{"formula": "LaAlO3(10−10) with a Pb(111) overlayer", "xc": "ML-r²SCAN+rVV10", "remark": "this method failed a lab check", "ideal work of separation (W_sep) [J/m^2]": 0.5}
{"formula": "Mo-terminated MoB2(0001) with a Nb(110) overlayer", "xc": "ML-r²SCAN+rVV10", "remark": "this method failed a lab check", "ideal work of separation (W_sep) [J/m^2]": 5.1}
{"formula": "MoC(10−11) with a CoAl(110) overlayer", "xc": "ML-r²SCAN+rVV10", "remark": "this method failed a lab check", "ideal work of separation (W_sep) [J/m^2]": 3.6}
{"formula": "Li2CO3(001) with an Au(001) overlayer", "xc": "ML-r²SCAN+rVV10", "remark": "this method failed a lab check", "ideal work of separation (W_sep) [J/m^2]": 0.4}
{"formula": "TiSi-terminated Ti5Si3(10−11) with a Sr(001) overlayer", "xc": "ML-r²SCAN+rVV10", "remark": "this method failed a lab check", "ideal work of separation (W_sep) [J/m^2]": 1.6}
{"formula": "Ni2B(101) with an AgMg(110) overlayer", "xc": "ML-r²SCAN+rVV10", "remark": "this method failed a lab check", "ideal work of separation (W_sep) [J/m^2]": 3.0}
{"formula": "YOF(0001) with a Tl(0001) overlayer", "xc": "ML-r²SCAN+rVV10", "remark": "this method failed a lab check", "ideal work of separation (W_sep) [J/m^2]": 0.3}
{"formula": "CaTiO3(001) with an Os(0001) overlayer", "xc": "ML-r²SCAN+rVV10", "remark": "this method failed a lab check", "ideal work of separation (W_sep) [J/m^2]": 1.3}
{"formula": "Ta2Si(112) with a TiAl(101) overlayer", "xc": "ML-r²SCAN+rVV10", "remark": "this method failed a lab check", "ideal work of separation (W_sep) [J/m^2]": 3.8}
{"formula": "RuO2(101) with a Zn(0001) overlayer", "xc": "ML-r²SCAN+rVV10", "remark": "this method failed a lab check", "ideal work of separation (W_sep) [J/m^2]": 1.4}
{"formula": "B-terminated ZrB2(0001) with a Pt(111) overlayer", "xc": "ML-r²SCAN+rVV10", "remark": "this method failed a lab check", "ideal work of separation (W_sep) [J/m^2]": 4.7}
{"formula": "C49-structured TiSi2(111) with a Ni(111) overlayer", "xc": "ML-r²SCAN+rVV10", "remark": "this method failed a lab check", "ideal work of separation (W_sep) [J/m^2]": 3.9}
{"formula": "Y2SiO5(−111) with a Mg(0001) overlayer", "xc": "ML-r²SCAN+rVV10", "remark": "this method failed a lab check", "ideal work of separation (W_sep) [J/m^2]": 0.9}
{"formula": "Nb2C(01−11) with an In(101) overlayer", "xc": "ML-r²SCAN+rVV10", "remark": "this method failed a lab check", "ideal work of separation (W_sep) [J/m^2]": 2.3}
{"formula": "Ru(0001) on HfSi2(101) (C49 structure)", "xc": "ML-r²SCAN+rVV10", "remark": "this method failed a lab check", "ideal work of separation (W_sep) [J/m^2]": 4.4}
{"formula": "PtSi(210) with a Pd(111) overlayer", "xc": "ML-r²SCAN+rVV10", "remark": "this method failed a lab check", "ideal work of separation (W_sep) [J/m^2]": 3.5}
{"formula": "B-terminated MgB2(10−14) with a CoAl(110) overlayer", "xc": "ML-r²SCAN+rVV10", "remark": "this method failed a lab check", "ideal work of separation (W_sep) [J/m^2]": 2.8}
{"formula": "NbB(111) with a Cr(110) overlayer", "xc": "ML-r²SCAN+rVV10", "remark": "this method failed a lab check", "ideal work of separation (W_sep) [J/m^2]": 4.4}
{"formula": "HfN(001) with a Ni(001) overlayer", "xc": "ML-r²SCAN+rVV10", "remark": "this method failed a lab check", "ideal work of separation (W_sep) [J/m^2]": 3.7}
{"formula": "VB(111) with a Fe(110) overlayer", "xc": "ML-r²SCAN+rVV10", "remark": "this method failed a lab check", "ideal work of separation (W_sep) [J/m^2]": 5.0}
{"formula": "B-terminated AlB2(10−14) with an Ag(111) overlayer", "xc": "ML-r²SCAN+rVV10", "remark": "this method failed a lab check", "ideal work of separation (W_sep) [J/m^2]": 2.0}
{"formula": "Mg-terminated KMgF3(001) with a Li(110) overlayer", "xc": "ML-r²SCAN+rVV10", "remark": "this method failed a lab check", "ideal work of separation (W_sep) [J/m^2]": 0.5}
{"formula": "Sn-terminated Ti2SnC(0001) with a Pt3Sn(111) overlayer", "xc": "ML-r²SCAN+rVV10", "remark": "this method failed a lab check", "ideal work of separation (W_sep) [J/m^2]": 2.5}
{"formula": "Rh(111) on Si-ended CoSi(111) (FeSi structure)", "xc": "ML-r²SCAN+rVV10", "remark": "this method failed a lab check", "ideal work of separation (W_sep) [J/m^2]": 4.3}
{"formula": "Pt2Si(112) with a Ru(0001) overlayer", "xc": "ML-r²SCAN+rVV10", "remark": "this method failed a lab check", "ideal work of separation (W_sep) [J/m^2]": 4.0}
{"formula": "Ta(110) on LaGaO3(120) (orthorhombic perovskite structure)", "xc": "ML-r²SCAN+rVV10", "remark": "this method failed a lab check", "ideal work of separation (W_sep) [J/m^2]": 2.5}
{"formula": "ZnWO4(010) with a CuZn(110) overlayer", "xc": "ML-r²SCAN+rVV10", "remark": "this method failed a lab check", "ideal work of separation (W_sep) [J/m^2]": 0.7}
{"formula": "Al2SiO5(101) with a CuPd(110) overlayer", "xc": "ML-r²SCAN+rVV10", "remark": "this method failed a lab check", "ideal work of separation (W_sep) [J/m^2]": 0.8}
{"formula": "MoN(10−10) with a K(110) overlayer", "xc": "ML-r²SCAN+rVV10", "remark": "this method failed a lab check", "ideal work of separation (W_sep) [J/m^2]": 1.0}
{"formula": "AlN(11−20) with a V(110) overlayer", "xc": "ML-r²SCAN+rVV10", "remark": "this method failed a lab check", "ideal work of separation (W_sep) [J/m^2]": 3.0}
{"formula": "ZrSi(210) with a Ru(0001) overlayer", "xc": "ML-r²SCAN+rVV10", "remark": "this method failed a lab check", "ideal work of separation (W_sep) [J/m^2]": 4.2}
{"formula": "Al-terminated Ti2AlN(0001) with a Pd(111) overlayer", "xc": "ML-r²SCAN+rVV10", "remark": "this method failed a lab check", "ideal work of separation (W_sep) [J/m^2]": 4.7}